Crystal  Symmetry  Theory  Single-crystal elastic constant C11 [GPa]
InS4Te7  Pmmm  ML-r2SCAN+rVV10  49